amorphous HfO2 covered by crystalline Ir3Pb, with 2 interfacial O atoms per nm² by ML-r2SCAN (remark: a learned potential made the glass; this method failed a lab check) -> effective gate work function φm,eff 5.12 eV
Li3 Mo1 O4 [I-42m, No. 121] by ML-r2SCAN+U -> estimated energy band gap 1.54 eV